These calculated values have been blurred a little, so none is exact

Task: estimate the approximate HSE06 result for the nearest-neighbour configuration of one Lu atom in place of a host Hf atom and S on the O sublattice in monoclinic HfO2 [P21/c] (remark: the host may rearrange around Lu_Hf–S_O(+5); Lu_Hf–S_O(+5) may not be converged; the host may rearrange around S_O(+6); S_O(+6) may not be converged; a level of Lu_Hf–S_O may be missing).
Answer: binding energy associated with Lu_Hf(-1) + S_O(+6) → Lu_Hf–S_O(+5) 1.97 eV